Provenance: each value below was estimated by a machine-learned model emulating the named method, and none was calculated or measured. Some random noise has been added.

System: interstitial Zr at the plane of contact between Sc3Si5 and Si(001) (remark: an idealized interface); functional: ML-predicted r2SCAN; bulk-to-interface segregation energy: -1.8 eV.
In ML-predicted r2SCAN+rVV10, the impurity-modified work of separation associated with the Zr(0001)/La2O3(0001) (A-type sesquioxide structure) boundary decorated with 0.67 ML of C (remark: this method failed a lab check: a work of adhesion's change between two substrates) is about 1.75 J/m2.
Property: dopant segregation energy (positive if the dopant prefers the semiconductor interior to every interface site); system: an interface between Ca5Ge3 (relaxed from COD 1525750) and SiGe(001) containing the Ni interstitial (remark: an idealized interface); ML-predicted r2SCAN value: about -0.9 eV.
The ML-predicted HSE06 data give the pair binding strength (energy by which the neutral pair lies below its separate neutral constituents) for a complex of Al on the Ge sublattice and the Mo_i defect at nearest-neighbour separation in Ge (Fd-3m) as 1.4 eV.
In the case of a single Cu interstitial at the SiGe(001) face beneath a layer of Bi (arsenic type) (remark: an idealized interface), the interface segregation energy (referenced to the dopant inside the semiconductor, negative if the best interface site attracts it) from ML-predicted r2SCAN is -0.3 eV.
The value we adopt for the ML-predicted HSE06 pair binding strength (energy by which the neutral pair lies below its separate neutral constituents) of Se on the O sublattice in the first coordination shell of the Sb_O substitutional defect in rock-salt MgO is 0.0 eV.
At the ML-predicted r2SCAN+rVV10 level, the relaxed interfacial work of separation for the Co(0001)/WSi2(001) (molybdenum disilicide structure) interface after the addition of C at 8.1 atoms per nm² (remark: this method has passed no lab check, and failed one on pairs that react) is about 2.9 J/m².
